Calculated results with some random noise added

Within approximate HSE06, an indium vacancy paired with lithium substituting for zinc ($\mathrm{V_{In}}$–$\mathrm{Li_{Zn}}$) in indium gallium zinc oxide (InGaZnO$_4$) [P2/m] (an ordered alloy) (remark: Li_Zn–v_In(-4) may not be converged; Li_Zn–v_In can rearrange into a lower defect) is found to have a transition level above valence band (-3/-4) of 2.27 eV.
Within approximate HSE06, barium substituting for hafnium paired with barium substituting for hafnium ($\mathrm{Ba_{Hf}}$–$\mathrm{Ba_{Hf}}$) in monoclinic HfO$_2$ [P2$_1$/c] (remark: a lower state of Ba_Hf–Ba_Hf(+1) may be missing; the host may rearrange around Ba_Hf(+1); a lower state of Ba_Hf(+1) may be missing; the host may rearrange around Ba_Hf(0)) is found to have a binding energy (positive if they attract) (Ba_Hf(0) + Ba_Hf(+1) → Ba_Hf–Ba_Hf(+1)) of 1.88 eV.
Within approximate HSE06, Sn migration by the vacancy mechanism in Sc2O3 [Ia-3] (bixbyite, on Sc's site, paired with a vacancy of Sc, charge -2) is found to have a migration barrier (in all three dimensions) of 2.41 eV.
Within approximate HSE06, N on S's site next to O on S's site in 2H-MoS2 [P63/mmc] (remark: N_S–O_S(0) has its parts in two layers) is found to have a binding energy (positive if they attract) (N_S(0) + O_S(0) → N_S–O_S(0)) of 0.14 eV.